According to ML-r²SCAN with HSE06 band edges, a vacant Al site in MgAl<sub>2</sub>TiO<sub>6</sub> (P1, no. 1) (at the chemical potential limit most favorable to the defect) (remark: further charges may be stable) has a formation energy with the Fermi level at midgap of 2.95 eV.
According to an ML model of a dielectric-dependent hybrid + spin-orbit coupling, the Ba<sub>x</sub>Pb<sub>1−x</sub>HfO<sub>3</sub> (x = 0.5)/Sr<sub>x</sub>Pb<sub>1−x</sub>HfO<sub>3</sub> (x = 0.5) heterojunction (substrate: PbHf<sub>0.25</sub>Ti<sub>0.75</sub>O<sub>3</sub>(001)) (remark: this method failed a lab check) has a VBM of the first layer relative to the second layer of -0.25 eV.